Estimates for ideal, clean interfaces

crystal; theory; remark; work of separation [J m-2]
R32 Ni3S2(10-11) on Fm-3m Ag(111); ML-predicted r2SCAN+rVV10; -; 1.4
Sb (0001) [R-3m]/Na₂Se (111) [Fm-3m] interface; ML-predicted r2SCAN+rVV10; this method failed a lab check: work of separation; 0.25
LiGa (111) [Fd-3m]/Ir₂P (110) [Fm-3m] interface; ML-predicted r2SCAN+rVV10; -; 2.59
Cs₂PtCl₆ (110) [Fm-3m]/Li₂S (110) [Fm-3m] interface; ML-predicted r2SCAN+rVV10; -; 0.24
RbHoO₂ (0001) [R-3m]/PtS₂ (0001) [P-3m1] interface; ML-predicted r2SCAN+rVV10; -; 0.43
PtGe₂ (010) [Pnnm]/AgAlS₂ (103) [I-42d] interface; ML-predicted r2SCAN+rVV10; this method failed a lab check: work of separation; 0.82
Ca₂Si (001) [Pnma]/RuP₂ (010) [Pnnm] interface; ML-predicted r2SCAN+rVV10; -; 1.74
ZrTe₅ (010) [Cmcm]/WC (10-11) [P-6m2] interface; ML-predicted r2SCAN+rVV10; -; 1.65